Estimated by a model fitted to DFT

formula, theory, remark, work of separation [J/m²]
Sb(01-15)/SrAu2O4(110), surrogate r2SCAN+rVV10, this method failed a lab check: work of separation, 1.9
Ti2O(01-11)/Al(100), surrogate r2SCAN+rVV10, -, 2.7
ThSe(100)/V(111), surrogate r2SCAN+rVV10, -, 2.4
R3m NiS(10-11) on P63mc Ru7B3(10-10), surrogate r2SCAN+rVV10, -, 2.9
P63/mmc Co(10-10) on F-43m InP(110), surrogate r2SCAN+rVV10, this method failed a lab check: work of separation, 2.1
hexagonal C(0001)/Ca2SnO4(010), surrogate r2SCAN+rVV10, this method failed a lab check: work of separation, 0.4
P4/mbm V3B2(100) on Fmmm Rb2P3(001), surrogate r2SCAN+rVV10, this method failed a lab check: work of separation, 0.7
Pm-3m CuAu3(100) on P4/mmm TiAl(101), surrogate r2SCAN+rVV10, -, 3.6
I4/mmm VNi3(112) on P42/mnm SnO2(100), surrogate r2SCAN+rVV10, this method failed a lab check: work of separation, 3
Fm-3m Pb(110) on P4/mbm Hf3Si2(110), surrogate r2SCAN+rVV10, -, 2.5
Im-3m Nb(110) on P6/mmm ZrB2(11-20), surrogate r2SCAN+rVV10, -, 4.6
BeO(10-10)/InBr(010), surrogate r2SCAN+rVV10, -, 0.4
tetragonal BaTiO3(100)/PtF4(100), surrogate r2SCAN+rVV10, -, 1.6
W5Si3(110)/NdPt2(110), surrogate r2SCAN+rVV10, -, 3.7
Pnma Nb2C(201) on P-3m1 MgBe2N2(0001), surrogate r2SCAN+rVV10, this method failed a lab check: work of separation, 2
NbRh3(100)/NbTe2(20-1), surrogate r2SCAN+rVV10, -, 2